Estimates, from a fitted model

Columns: ML-estimated Debye temperature [kelvin]; ML-estimated T_m [K]
Ti(WO4)2 = 336, 1591
Nd3Al2Co13 = 296, 1449
LuZn3As3 = 284, 1451
Ba8Si40.9Rh5.1 [Pm-3n] = 381, 1411
Mg2.4Pb0.6In0.4975Bi1.4925Te0.01 = 158, 763
ZrPd2Sn0.65Si0.35 = 213, 1721
KTmSe2 = 237, 1735
SrIn4As = 182, 810
hexagonal Ta2V3Si [#194] = 405, 2309
CaNi2Sb2 = 255, 1412
Ru17Si2C4 = 399, 1876
VCo4Te = 314, 1399
GdLa4Ag = 145, 1010
Co2Fe2Pt = 338, 1629
monoclinic KBaCrO6 [#14] = 261, 935
BaAu3 = 143, 1380
Cr0.75Y0.25GeTe3 = 194, 1048
Hf0.02Zr6.2Mn0.73Te2.05 = 284, 1945
CdScNi4 = 366, 1475
GaHfOZr3 = 303, 1894
Cu4Cr3O10 = 431, 1205
LaAl4Cu [P-62m] = 414, 1350
Ge4Yb2Sn5 = 219, 838
Ti5Ni0.3Sb2.7 = 327, 1902
AuRuZnGa = 301, 1339
ErTiPt = 223, 1863
Bi1.63Sn0.37Pd = 160, 786
Nb2In0.9Sn0.1C = 409, 2077
ClTe3 = 150, 601
Tl2Co3Se2 = 188, 951
Pt3N = 240, 1398
Cs4Fe2Si3S11 = 197, 1087